formula  symmetry  system  method  remark  result
Ti₇TcO₁₆  P1, #1  -  ML-DFT-r2SCAN  -  estimated band gap 1.31 eV
Sr₃Sc₂UP₆  C2/m, #12  calculated at 300 K  ML-r2SCAN+rVV10  -  κ_lat without phonon-isotope scattering 7.7 W/mK
NiGaF₅  Pnna, #52  -  ML-r2SCAN+U  -  formation energy from the elements -2.64 eV/atom
Ca₃Y₂GeS₄  Cm, #8  yttrium vacancy hopping, ion charge: 2, path: the easiest  ML-r2SCAN+rVV10 on a learned potential's paths  -  migration barrier 2.25 eV
La₄CoOSe₆  Cm, #8  -  ML-DFT-r2SCAN  without LO-TO splitting  highest-frequency Γ mode without LO–TO splitting 329 cm⁻¹
CsAu4Zn12  Im-3  -  ML-DFT-r2SCAN  -  estimated band gap 0.00 eV
LuBi₂O₄F (114) surface  P4/mmm, #123  from the bulk band edges  ML-DFT-r2SCAN  -  ionization potential (IP) 5.62 eV
Si₇Ni₅  C2/m, #12  -  ML-DFT-r2SCAN  -  plasma frequency 4.52 eV
Zr3Hf on amorphous Al2O3 with 2 O/nm² between them  -  -  ML-DFT-r2SCAN  a learned potential made the glass; this method failed a lab check  eWF 3.67 eV
B in Pd at 750 K  -  -  ML-DFT-r2SCAN  -  ΔG_seg at grain boundaries -0.31 eV
1L PdSe₂ on a Mo(111) electrode  -  -  ML-r2SCAN+rVV10 with HSE06 band edges  this method failed a lab check  ΦBn 1.29 eV
1L GeSe on a ZrTe₂ electrode  -  -  ML-r2SCAN+rVV10  -  Wad (unrelaxed) 0.31 J/m2
BaZrO₃/KNbO₃ heterojunction, pseudomorphic on KTaO₃(001)  -  -  an ML model of a dielectric-dependent hybrid + SOC  this method failed a lab check  barrier height for electrons going from the first layer to the second layer -2.05 eV
amorphous Hf59Y41 oxynitride with 42% N  -  -  ML-DFT-r2SCAN  a learned potential made the glass  static relative permittivity εr 22.2
HfTi deposited on a-ZrO₂, interfacial oxygen 7 nm⁻²  -  -  ML-DFT-r2SCAN  a learned potential made the glass; this method failed a lab check  eWF 3.58 eV
BaSiTeSe₂  Pnma, #62  -  ML-DFT-HSE06  -  estimated band gap 2.08 eV
Zn deposited on diamond(001)  -  -  ML-r2SCAN with HSE06 band edges  this method failed a lab check  ΦBn 4.66 eV
monolayer MoSe2 on Ta2Se  -  -  ML-r2SCAN+rVV10 with HSE06 band edges  this method failed a lab check  ΦBn 0.29 eV
Mo(110) on B-ended MgB2(10−14) (aluminium diboride structure)  -  -  ML-r2SCAN+rVV10  this method failed a lab check  interfacial work of separation 3.68 J/m2
a-K₀.₅₆Mg₀.₃₈Ca₀.₀₆Ox  -  -  ML-r2SCAN+rVV10  a learned potential made the glass  elastic modulus 43.0 GPa
Li₇VN₄ (lithium nitridovanadate)  P4₂/nmc, #137  -  ML-DFT-r2SCAN  -  shear modulus 78 GPa
BeGaLaO₄  I2₁2₁2₁, #24  -  ML-r2SCAN, quasi-harmonic to first order  -  r²SCAN orientation-averaged coefficient of linear thermal expansion at 300 K 7.8 ppm/°C
amorphous Sr63Ba37 oxide  -  -  ML-DFT-r2SCAN  a learned potential made the glass  static relative permittivity εr 15.4
SrLa₂Al₂TeS₆  P2₁/c, #14  -  ML-r2SCAN+rVV10  -  valence-band hole effective mass 1.09 m_0